Output of a DFT surrogate for real and hypothetical materials.

ML-DD-RSH-CAM run on Mg3O2S (space group P3), O vacancy (remark: further charges may be stable) finished: (+1/0) level relative to the valence band maximum = 3.26 eV
ML-r²SCAN run on amorphous Si77La16Ti7 oxynitride with 37% N (remark: a learned potential made the glass) finished: formation energy = -2.31 eV/atom
ML-r2SCAN with HSE06 band edges run on MgGaF₅ (space group C2/c, No. 15), V_F (remark: further charges may be stable) finished: (+1/0) level relative to the valence band maximum = 6.17 eV
ML-r²SCAN run on ZrRu₄Ge₃ (space group R3̄m, No. 166) finished: formation enthalpy = -0.44 eV/atom
ML-r²SCAN run on AgV₂Ru₃ (space group P3̄m1, No. 164) finished: shear elastic modulus = 87 GPa
ML-r²SCAN run on Nb₅N₆ (space group P6₃/mcm, No. 193) (remark: without LO-TO splitting) finished: highest optical phonon frequency at Γ = 665 cm⁻¹
an ML model of a dielectric-dependent hybrid+SOC run on β-Al₀.₇₅In₀.₅Ga₀.₇₅O₃/β-Al₀.₂₅Ga₁.₇₅O₃ heterojunction grown on β-Al₀.₇₅In₀.₅Ga₀.₇₅O₃(2̄01) (remark: this method failed a lab check) finished: valence-band offset (β-Al₀.₇₅In₀.₅Ga₀.₇₅O₃ minus β-Al₀.₂₅Ga₁.₇₅O₃) = 0.19 eV
ML-PBE0 run on Na2Si2O5 (space group Pbam) finished: electronic dielectric constant = 2.23
ML-r2SCAN+rVV10 run on holmium monosulfide (100) [Fm3̄m]/palladium disulfide (001) [Pbca] junction (remark: this method failed a lab check) finished: work of interfacial separation = 1.47 J m⁻²
ML-HSE run on Ge2TeSe5 (space group P21) finished: electronic dielectric constant = 7.40
ML-r2SCAN0 run on MgGa2O4 (space group P21) (remark: without LO-TO splitting) finished: highest optical phonon frequency at Γ = 796 cm⁻¹
ML-r2SCAN+rVV10 run on LuBi6Ge5SbTe14 (space group C2) finished: predicted E_gap = 0.66 eV
ML-r2SCAN with HSE06 band edges run on ZnSN₂ (space group I4̄2d, No. 122), Co_Zn, at the chemical potential limit most favorable to the defect (remark: further charges may be stable) finished: formation energy for EF in the middle of the band gap = 0.53 eV
ML-r2SCAN+rVV10 run on ML palladium disulfide/vanadium nitride (100) interface finished: Wad (unrelaxed) = 0.81 J m⁻²
ML-HSE run on glassy Y–Si–Sr–O (18 at.% Y, 15.8 at.% Si, 3.8 at.% Sr and 62.4 at.% O) (remark: a learned potential made the glass) finished: predicted bandgap with tail states = 5.53 eV
ML-r2SCAN+rVV10 run on Sb(0001) on TiB(101) (FeB structure) (remark: this method failed a lab check) finished: work of separation (WoS) = 1.59 J m⁻²
ML-r²SCAN run on amorphous As95Ti5 oxide (remark: a learned potential made the glass) finished: formation energy = -1.83 eV/atom
ML-GGA-PBEsol run on InSn (221) (space group Cmmm, No. 65) finished: vacuum work function = 4.06 eV
an ML model of the study of a defect (r2SCAN, against HSE06's band edges, with one trapped carrier's self-interaction removed) run on Be₄BO₄N (space group R3m, No. 160), Mn_Be (remark: further charges may be stable) finished: mid-gap defect formation energy in the most favourable chemical-potential limit = 1.95 eV
ML-r²SCAN run on Ni₃Tl/a-SiO₂ interface (remark: a learned potential made the glass) finished: W_sep (unrelaxed) = 0.12 J m⁻²
ML-r²SCAN run on HfMg/a-ZrO₂ interface (remark: a learned potential made the glass; this method failed a lab check) finished: effective gate work function φm,eff = 3.57 eV
ML-r2SCAN+rVV10 run on I4mm BaSrTi2O6(110) [perovskite (100)] on P63/mmc WS2(0001) (remark: this method failed a lab check) finished: work of interfacial separation = 0.50 J m⁻²
ML-r2SCAN+U run on LaAuOS (space group P21) finished: electron band mass = 1.02 mₑ
ML-r²SCAN run on amorphous Mg96Ta4 oxide (remark: a learned potential made the glass) finished: formation energy = -2.73 eV/atom
ML-r²SCAN run on AgPdNbO₄ (space group Imm2, No. 44) finished: static εr = 31.4
ML-r²SCAN run on TbRhIn₂ (space group Cmcm, No. 63) finished: shear elastic modulus = 30.8 GPa
ML-r²SCAN run on Sr₄Si₈RuRh₃ (space group Pmmn, No. 59) finished: free-carrier plasma frequency = 3.32 eV
ML-GGA-PBEsol run on Ba₆Mg₃PdRh₂ (space group P1̄, No. 2) finished: intrinsic resistivity at 300 K = 86 μΩ cm
ML-PBEsol+SOC run on ScHfZn (space group I4mm, No. 107) finished: intrinsic resistivity at 300 K = 53 μΩ cm
ML-r2SCAN with HSE06 band edges run on barium zirconate (BaZrO₃) (space group R3̄c, No. 167), N_O (remark: further charges may be stable) finished: (+1/0) level relative to the valence band maximum = 1.55 eV
ML-HSE run on Zn₂VO₄ (space group P4₃22, No. 95), N_O (remark: further charges may be stable) finished: (+1/0) level relative to the valence band maximum = 0.62 eV
ML-r2SCAN+rVV10 run on LiZn2BS4 (space group I-42m), neutral B vacancy, B-rich finished: formation energy E_f = 4.64 eV